Estimated by a model fitted to DFT

compound, functional, remark, result
I4/mcm Ir3Si(110) on I4/mmm MoSi2(110), ML-r2SCAN+rVV10, -, work per unit area to separate the interface into two free surfaces 5.16 J m-2
film of titanium trialuminide (112) on Nb3Au(110), ML-r2SCAN+rVV10, -, work per unit area to separate the interface into two free surfaces 3.65 J m-2
P63/mmc CuAlO2(11-20) on P63/mmc BaNiO3(10-10), ML-r2SCAN+rVV10, -, work per unit area to separate the interface into two free surfaces 0.68 J m-2
film of bismuth(0001) on Hf5Al3N(0001), ML-r2SCAN+rVV10, -, work per unit area to separate the interface into two free surfaces 1.83 J m-2
film of Ba2Nb5O9(001) on bismuth(01-12), ML-r2SCAN+rVV10, -, work per unit area to separate the interface into two free surfaces 0.87 J m-2
film of chromium tetraboride (101) on tantalum phosphide (001), ML-r2SCAN+rVV10, -, work per unit area to separate the interface into two free surfaces 5.26 J m-2
film of platinum manganese (001) on hexagonal cobalt(10-11), ML-r2SCAN+rVV10, -, work per unit area to separate the interface into two free surfaces 4.44 J m-2
Pm-3m SrHg(110) on I4/mcm Ta2B(001), ML-r2SCAN+rVV10, -, work per unit area to separate the interface into two free surfaces 2.16 J m-2
film of TiGa3(001) on aluminum(111), ML-r2SCAN+rVV10, -, work per unit area to separate the interface into two free surfaces 2.53 J m-2
film of B13C2(0001) on gold(111), ML-r2SCAN+rVV10, -, work per unit area to separate the interface into two free surfaces 2.67 J m-2
cadmium(0001)–yttrium fluoride (001) interface, ML-r2SCAN+rVV10, this method failed a lab check: a work of adhesion's change between two substrates, reversible work per unit area to separate the interface into two free surfaces 0.37 J m-2
film of indium nitride (10-10) on V2MoO8(010), ML-r2SCAN+rVV10, -, work per unit area to separate the interface into two free surfaces 1.47 J m-2